ML estimates:

According to ML-r2SCAN+rVV10, amorphous Mo57Mg34Y9 oxynitride with 30% N (remark: a learned potential made the glass) has a formation energy of -2.19 eV/atom.